Machine-learning estimates, not calculations

ML-predicted r²SCAN+rVV10 predicts that hexagonal Ti3Se4(10-10) on top of orthorhombic Nb3B4(101) has a work of separation of 2.45 J/m².
ML-predicted r²SCAN+rVV10 predicts that the interface between NiAl(110) and PdCoO2(01−12) (delafossite type) (remark: this method has passed no lab check, and failed one on pairs that react) has a work of separation of 2.38 J/m².
ML-predicted r²SCAN+rVV10 gives cubic LaMg(110) on top of cubic LaCd(110) a work of separation of 1.86 J/m².
ML-predicted r²SCAN+rVV10 predicts that tetragonal InGaSb2(100) [zincblende (110)] on top of orthorhombic LaFeO3(100) has a work of separation of 0.79 J/m².
ML-predicted r²SCAN+rVV10 predicts that orthorhombic PtGeSe(100) on top of cubic Mg3NF3(100) has a work of separation of 1.06 J/m².
ML-predicted r²SCAN+rVV10 predicts that cubic TiRu(111) on top of D022 NbGa3(112) has a work of separation of 3.94 J/m².
ML-predicted r²SCAN+rVV10 gives Fm-3m Li2S(111) on P63/mmc WSe2(0001) a work of separation of 0.33 J/m².
ML-predicted r²SCAN+rVV10 gives hexagonal Ti2AlC(0001) on top of rhombohedral NaHF2(01-12) (remark: this method failed a lab check: work of separation) a work of separation of 1.39 J/m².